{"compound": "K2LuTlBr6", "space_group": "P42", "method": "ML-r2SCAN+rVV10 shifted to the HSE06 gap", "E_onset (direct absorption, α = 1/μm) [eV]": 4.9}
{"compound": "CCo2Pt", "space_group": "I-4m2", "method": "ML-DFT (r2SCAN)", "imaginary dielectric function ε_2 (interband only) at 1.25 eV": 33}